{"formula": "AuRh(SO4)2", "sg": "C2/m", "case": "Au migration by the vacancy mechanism, charge: 3, path: the easiest", "xc": "ML-r2SCAN on a learned potential's paths", "migration barrier Em [eV]": 1.1}